Output of a DFT surrogate (not first-principles results)

1. RbLiSi10O21 (P2/c): ML-r2SCAN+rVV10 m_e* 0.6 mₑ
2. SnOS (P21/c): ML-r2SCAN+U m_e* 0.3 mₑ
3. Mn2O(AsO4) (C2/c, monoclinic): ML-r2SCAN+U m_e* 1.8 mₑ
4. Te15H22AlNO (P-1): ML-r2SCAN+rVV10 m_e* 0.6 mₑ
5. SnSb4Se7 (P-3m1, trigonal): ML-r2SCAN+rVV10 m_e* 0.20 mₑ
6. PaFe2SbPt2O12 (P4nc, tetragonal): ML-r2SCAN+U m_e* 3 mₑ
7. MgSi10B2O24 (Cm, monoclinic): ML-r2SCAN meta-GGA m_e* 0.6 mₑ
8. (NH4)2Cd4ClF9 (P21/m, monoclinic): ML-r2SCAN meta-GGA m_e* 0.5 mₑ
9. MgNi2H3O3F3 (P-1, triclinic): ML-r2SCAN meta-GGA m_e* 5 mₑ
10. RbScGeCl6 (P312, trigonal): ML-r2SCAN+rVV10 m_e* 16 mₑ
11. BaSr3Si3SnP4 (P21, monoclinic): ML-r2SCAN+rVV10 m_e* 0.5 mₑ
12. LuS4N2Cl3 (P21, monoclinic): ML-r2SCAN+rVV10 m_e* 5 mₑ